Output of a DFT surrogate (not calculations).

We ran ML-r2SCAN+U on Cs2Fe5P4O18 (Pca21) and found that its bulk modulus is 69 GPa. We ran ML-DFT (r2SCAN) on Ba3SrAg (Cm) and found that its bulk modulus is 11.2 GPa. We ran ML-r2SCAN+D4 on CoSc5S4 (I4/m) and found that its bulk modulus is 94 GPa. When Ho7U2Cu3Ni9Pd3 (I4/mmm) is calculated with ML-DFT (r2SCAN), the bulk modulus is 111 GPa. We ran ML-DFT-PBEsol on TiRhNb (Pnma) and found that its bulk modulus is 200 GPa. We ran ML-r2SCAN+rVV10 on C12H8Ir2N4S3 (P2/c) and found that its bulk modulus is 18.1 GPa. When CuAgTiO4 (P-1) is calculated with ML-DFT (r2SCAN), the bulk modulus is 108 GPa. When NaCeSiS4 (Cmc21) is calculated with ML-r2SCAN+rVV10, the bulk modulus is 37.1 GPa. We ran ML-DFT (r2SCAN) on Th4YN4 (I4/m) and found that its bulk modulus is 139 GPa. We ran ML-DFT (r2SCAN) on Ni5Ir2Ga (Fmmm) and found that its bulk modulus is 235 GPa. When Zr4RhCu (Cmmm) is calculated with ML-DFT (r2SCAN), the bulk modulus is 128 GPa. We ran ML-DFT (r2SCAN) on Mo3Al2Si4 (P-31m) and found that its bulk modulus is 198 GPa. When Hf2CdC (Pm) is calculated with ML-DFT (r2SCAN), the bulk modulus is 122 GPa. When PbNi7Al16O32 (Cm) is calculated with ML-r2SCAN+U, the bulk modulus is 188 GPa. We ran ML-DFT (r2SCAN) on Ca3Rh (P-1) and found that its bulk modulus is 28.0 GPa. When SrV (Fm-3m) is calculated with ML-r2SCAN+rVV10, the bulk modulus is 24.6 GPa. When Li11ZrP5 (Cm) is calculated with ML-DFT (r2SCAN), the bulk modulus is 43.4 GPa. When Rh2VAl (I4/mmm) is calculated with ML-DFT (r2SCAN), the bulk modulus is 226 GPa. When CaTa2N6 (C2/m) is calculated with ML-r2SCAN+rVV10, the bulk modulus is 133 GPa. When ScV7 (Fm-3m) is calculated with ML-DFT (r2SCAN), the bulk modulus is 115 GPa. We ran ML-DFT (r2SCAN) on Mg5In (P4/mmm) and found that its bulk modulus is 42.2 GPa. When LiHfTe2 (Fd-3m) is calculated with ML-DFT (r2SCAN), the bulk modulus is 48.7 GPa. When ScBiAl2 (Cmcm) is calculated with ML-DFT (r2SCAN), the bulk modulus is 65 GPa. We ran ML-DFT (r2SCAN) on ZnInPSe (R3m) and found that its bulk modulus is 65 GPa.